This document contains no calculations or measurements, only machine-learned estimates of what each named method would give. Some random noise has been added.

Property: work of separation (relaxed separated slabs minus the joined interface, per unit area, with the impurity on its preferred side); system: the Co(0001)-on-Si2N2O(110) interface carrying N at a coverage of 0.33 ML (remark: not checked against measurements); surrogate r2SCAN value: 1.50 J/m2.
Within surrogate HSE06, the binding energy E$_b$ (energy released on pairing) for neutral defects for the hafnium-barium pair (Hf$_{\mathrm{Si}}$–Ba$_{\mathrm{Si}}$) in zinc-blende SiGe (an ordered alloy) comes to about 1.2 eV.
For the interstitial trapping energy of a single Te2V defect in Ge with the O_i defect attached (remark: all defects neutral), surrogate HSE06 yields about 1.67 eV.
The surrogate r2SCAN value of the best-site segregation energy for Fe at an interstitial site at the boundary between Si(100) and a film of Pt2Ge (remark: an idealized interface) is -1.95 eV.
In this work, the pair binding energy (positive means attraction) for neutral pair from neutral constituents for the nickel–palladium complex (Ni_{Si}–Pd_{i}) in diamond cubic elemental silicon at the surrogate HSE06 level is about 1.64 eV.
Using surrogate HSE06, we find that the incremental binding energy (separate cluster and interstitial minus the combined complex, all neutral) for one Cl atom in an interstitial position attached to the vacancy-centred PV cluster in diamond-cubic Ge (Fd-3m) is 3.0 eV.
Here the interfacial work of separation for an overlayer of Ca(111) on Ti-terminated Ti2AlC(0001) with F at a coverage of 1.71 ML at the buried interface (remark: this method has passed no lab check, and failed one on pairs that react) is given by surrogate r²SCAN+rVV10 as about 1.15 J/m2.
